Surrogate-model predictions

Calculations on Y₆WO₁₂ (01-12)/ZnSiN₂ (100) with ML-estimated r²SCAN+rVV10 yield a work of separation W_sep of 1.9 J/m^2.